a-Si<sub>15.2</sub>Nb<sub>14</sub>Zr<sub>1.9</sub>O<sub>69</sub> | ML-DFT (r2SCAN) (remark: a learned potential made the glass) | DC dielectric constant 10
Rb2CoGeSe4 (Pc), at 300 K | ML-DFT (r2SCAN) | phonon thermal conductivity of the isotopically pure crystal 0.5 W m-1 K-1
melt-quenched amorphous Al0.36Ti0.35Hf0.29O1.82 | ML-DFT (r2SCAN) (remark: a learned potential made the glass) | DC dielectric constant 18
Ca3AlSb3 (Amm2), Al and Ca on each other's sites, charge: 0 | ML-r2SCAN+rVV10 | formation energy of a close antisite pair 2.3 eV
barium hafnium tungsten oxide BaHfWO6 (P-31c), Ba vacancy migration, ion charge: 2, path: the easiest | ML-HSE06 on a learned potential's paths | migration energy ΔEm 2.0 eV
Zr3TiInSe2O9 (P-6m2) | ML-r2SCAN+rVV10 (remark: without LO-TO splitting) | top zone-centre optical mode 776 1/cm
Mg3Fe2Ga2Al2O12 (P2_1) | ML-hybrid DFT (HSE06) | estimated energy gap 3.9 eV
thulium hafnium oxide Tm4Hf3O12 (P-1) | ML-GW (G0W0 from r2SCAN) (remark: 4f levels left out) | estimated energy gap 6.9 eV
CuK2TlS4 (I-42m), Cu on K's site | ML-r2SCAN with HSE06 band edges (remark: further charges may be stable) | (0/-) CTL above the VBM 1.3 eV
Hg2XeF6 (Cmce) | ML-DFT (r2SCAN) | mh* 2.7 m_e
Nb4O5(201) (P4_2/nmc) on SiC2N4(111) (Pn-3m) | ML-r2SCAN+rVV10 (remark: this method failed a lab check) | work per unit area to separate the interface into two free surfaces 1.5 J m-2
iridium(100)/monolayer α-In2Se3 (tetrahedral indium down) | ML-r2SCAN+rVV10 | rigid work of separation 2.9 J m-2